Values estimated by a neural network for known or invented materials (not first-principles results)

With ML-r2SCAN+rVV10, we obtain for RhSF in Cmc21 a predicted least direct gap with spin-orbit coupling of 1.23 eV.

Calculations on IrLi2TeO6 in P-31c with ML-HSE06 yield a predicted least direct gap with spin-orbit coupling of 1.54 eV.

With ML-HSE06, we obtain for Ca3OsCl3 (calcium osmium chloride) in P21/m a predicted least direct gap with spin-orbit coupling of 0.87 eV.

With ML-r2SCAN, we obtain for PtBaTeO6 in P312 a predicted least direct gap with spin-orbit coupling of 2.55 eV.

Calculations on YBO3 in R-3c with ML-GW (G0W0 from r2SCAN) yield a predicted least direct gap with spin-orbit coupling of 8.34 eV.

With ML-HSE06, we obtain for Li4Na2Si3Te3O18 in Pca21 a predicted least direct gap with spin-orbit coupling of 4.37 eV.

With ML-r2SCAN+rVV10, we obtain for Lu5Bi9TeS5O18 in P21 a predicted least direct gap with spin-orbit coupling of 1.62 eV.

With ML-HSE06, we obtain for NaBeGaSn2F10 in Cm a predicted least direct gap with spin-orbit coupling of 5.57 eV.

Calculations on TlCa2NbO6 (thallium calcium niobium oxide) in I4/m with ML-r2SCAN yield a predicted least direct gap with spin-orbit coupling of 2.93 eV.

Calculations on Sr3Ca3SnS8 in R-3m with ML-HSE06 yield a predicted least direct gap with spin-orbit coupling of 1.88 eV.

Calculations on URb2GeO6 in P42/m with ML-HSE06 yield a predicted least direct gap with spin-orbit coupling of 4.05 eV.

With ML-HSE06, we obtain for BaAlCH in Cm a predicted least direct gap with spin-orbit coupling of 1.98 eV.

Calculations on SnYAgTe3 in Cmcm with ML-HSE06 yield a predicted least direct gap with spin-orbit coupling of 1.31 eV.

Calculations on MnCdWO4 (manganese cadmium tungsten oxide) in C2/m with ML-r2SCAN+rVV10 yield a predicted least direct gap with spin-orbit coupling of 0.85 eV.

Calculations on zinc gallium telluride (ZnGa2Te4) in I-42m with ML-HSE06 yield a predicted least direct gap with spin-orbit coupling of 1.12 eV.

Calculations on AlScTeO6 in P-31c with ML-HSE06 yield a predicted least direct gap with spin-orbit coupling of 5.50 eV.

Calculations on TlAg(GdF4)2 in R-3 with ML-HSE06 yield a predicted least direct gap with spin-orbit coupling of 5.07 eV.

Calculations on Cs6K2SrF10 in P-1 with ML-r2SCAN yield a predicted least direct gap with spin-orbit coupling of 6.18 eV.

With ML-r2SCAN+rVV10, we obtain for Rb2SrBr4 (rubidium strontium bromide) in C2/m a predicted least direct gap with spin-orbit coupling of 4.61 eV.

Calculations on Ca3Li12Rb2HF21 in P21/m with ML-HSE06 yield a predicted least direct gap with spin-orbit coupling of 8.84 eV.

With ML-r2SCAN+rVV10, we obtain for Tl2AgCaBr5 in Cmc21 a predicted least direct gap with spin-orbit coupling of 2.91 eV.

Calculations on H25C35N3O4 in P-1 with ML-GW (G0W0 from r2SCAN) yield a predicted least direct gap with spin-orbit coupling of 4.08 eV.

Calculations on Rb4Ge2Te2OsPb2 in C2 with ML-r2SCAN+rVV10 yield a predicted least direct gap with spin-orbit coupling of 1.02 eV.

With ML-r2SCAN, we obtain for RaUC2O8 in Cmcm a predicted least direct gap with spin-orbit coupling of 2.28 eV.